Machine-learning estimates, not calculations

ML-predicted r²SCAN+rVV10 run on MoO₂(001) [P4₂/mnm] deposited on Ti₅Si₄(001) [P4₁2₁2] finished: ideal work of separation = 3.7 J m-2
ML-predicted r²SCAN+rVV10 run on TaB₂(101̄1) [P6/mmm] deposited on TiTc(110) [Pm3̄m] finished: ideal work of separation = 4.76 J m-2
ML-predicted r²SCAN+rVV10 run on LaGa₂(101̄2) [P6/mmm] deposited on Au(110) [Fm3̄m] finished: ideal work of separation = 2.77 J m-2
ML-predicted r²SCAN+rVV10 run on Nb₂C(201) [Pnma] deposited on SrNb₄O₆(001) [P4/mmm] finished: ideal work of separation = 2.5 J m-2